| Crystal | Space group | System | Theory | Remark | Result |
|---|---|---|---|---|---|
| stack of two NbOsTe4 monolayers | - | - | ML-r2SCAN+rVV10 | this method failed a lab check | separation work 0.374 J m-2 |
| rhombohedral Mg2Sc2O5 | R-3m, no. 166 | - | ML-r2SCAN+rVV10 | - | effective mass of electrons 1.29 m_0 |
| monoclinic Al2Tl2Cr2Pd12Pt | Cm, no. 8 | - | ML-DFT-PBEsol | - | G-modulus 53 GPa |
| tetragonal FeCu12Ni3Se4O12 | I-42m, no. 121 | - | ML-DFT-r2SCAN | - | predicted band gap Eg 0.00 eV |
| amorphous Si0.8Al0.2O1.9/InP interface | - | - | ML-r2SCAN with hybrid band edges | a learned potential made the glass; this method failed a lab check | electron tunneling barrier 4.37 eV |
| trigonal lanthanum oxyselenide | P-3m1, no. 164 | Eu atom occupying a La lattice site | ML-DFT-HSE06 | further charges may be stable | trap level Et − Ev (0/−) 1.68 eV |
| melt-quenched amorphous SiCOH (atomic ratio Si:C:O:H = 13:47:8:32, 2.336 g/cm3) | - | - | ML-DFT-r2SCAN | a learned potential made the glass | low-frequency dielectric constant 7.6 |
| Sc3Ti deposited on amorphous ZrO2 | - | - | ML-DFT-r2SCAN | a learned potential made the glass | work of adhesion Wad for rigid separation 5.01 J m-2 |
| orthorhombic SrHf6MgO2 | Pmma, no. 51 | - | ML-r2SCAN+rVV10 | - | formation enthalpy -1.14 eV per atom |
| KNb0.25Sb0.75O3/KTaO3 heterojunction, coherently strained to (001)-oriented SrTiO3 | - | - | an ML model of a dielectric-dependent hybrid+SOC | this method failed a lab check | VBO (first layer relative to the second layer) -0.30 eV |
| CuPd(110) deposited on ZnAl2O4(001) | - | - | ML-r2SCAN+rVV10 with HSE06 band edges | - | electron injection barrier 2.87 eV |
| Fm-3m TiN(100) on P63/mmc K3Sb(10-10), fit 2 | - | - | ML-r2SCAN+rVV10 | this method failed a lab check | interface separation energy 0.31 J m-2 |
| a-CoTaCrB (atomic ratio Co:Ta:Cr:B = 66:10:8:16) | - | - | ML-DFT-r2SCAN | a learned potential made the glass | ρ 9.68 g/cm^3 |
| tetragonal CaLaSi4Ag8 | P4/mmm, no. 123 | (112) surface plane | ML-DFT-r2SCAN | - | vacuum work function 4.11 eV |
| orthorhombic NaLi4CeYAs4 | Pna21, no. 33 | - | ML-r2SCAN and r2SCAN+rVV10 | - | static dielectric constant 21.5 |
| melt-quenched amorphous GaZrBP (atomic ratio Ga:Zr:B:P = 29:27:14:30) | - | - | ML-DFT-r2SCAN | a learned potential made the glass; the modulus is about 15% above a fully relaxed glass's | tensile modulus 105 GPa |
| monoclinic TlAlGeF6 | C2, no. 5 | - | ML-DFT-r2SCAN | - | formation enthalpy -2.89 eV per atom |
| tetragonal Rb2NaTmF6 | I4/m, no. 87 | - | ML-DFT-r2SCAN | - | effective mass of electrons 0.51 m_0 |
| orthorhombic NaNb6AlGe6Te16 | Amm2, no. 38 | - | ML-r2SCAN+rVV10 | - | G-modulus 24.1 GPa |
| ZnSe0.25Te0.75/In0.5Al0.5As0.75P0.25 heterojunction, coherently strained to (110)-oriented In0.625Al0.375P | - | - | ML-HSE06+SOC | this method failed a lab check | VBO (first layer relative to the second layer) 0.29 eV |
| orthorhombic LiRhAl3 | Cmcm, no. 63 | - | ML-r2SCAN, quasi-harmonic to first order | - | direction-averaged linear expansion coefficient αL(300 K) computed with the r2SCAN functional 12.5 ppm/°C |
| ZrTe2(0001) [P-3m1]/Sn(101) [I41/amd] stack | - | - | ML-r2SCAN+rVV10 | this method failed a lab check | interface separation energy 0.48 J m-2 |
| monoclinic WC10Sn2H8Cl2 | C2/m, no. 12 | - | ML-r2SCAN+rVV10 | - | G-modulus 21.5 GPa |
| AuPSe4 | P-1 | (111) surface, from the bulk band edges | ML-DFT-HSE06 | - | ionization potential 5.90 eV |
| HfMo2(100) [Fd-3m] on top of SiC2N4(111) [Pn-3m] | - | - | ML-r2SCAN+rVV10 with HSE06 band edges | this method failed a lab check | electron injection barrier 2.41 eV |
| R-3m As(0001) on P63/mmc GaSe(0001) | - | - | ML-r2SCAN+rVV10 with HSE06 band edges | this method failed a lab check | electron injection barrier 0.67 eV |
| rhombohedral PbLa2O4 | R-3m, no. 166 | (0001) surface plane, from the bulk band edges | ML-DFT-HSE06 | - | ionization potential 4.83 eV |
| TiAl(101) deposited on CaWO4(001) | - | - | ML-r2SCAN+rVV10 with HSE06 band edges | - | electron injection barrier 0.98 eV |
| monoclinic Zr4Sc2Bi3As3Pd2Rh4 | P2, no. 3 | - | ML-DFT-r2SCAN | - | bulk modulus 128 GPa |
| Nb15Se3I20Br15O2 | I41md | at 300 K | ML-r2SCAN+rVV10 | - | lattice thermal conductivity κ_pure of isotopically pure material 1.35 W/mK |
| triclinic RhNi2PtGa2 | P-1, no. 2 | - | ML-DFT-r2SCAN | - | formation enthalpy -0.44 eV per atom |
| In0.25Ga0.75As0.75Sb0.25/In0.5625Al0.3125Ga0.125P on InP(001) | - | - | ML-HSE06+SOC | this method failed a lab check | VBO (first layer relative to the second layer) 0.71 eV |